{"formula": "Re(0001)/LaPO4(010) interface", "xc": "ML-r²SCAN+rVV10", "remark": "this method failed a lab check", "contact angle [degrees]": 139}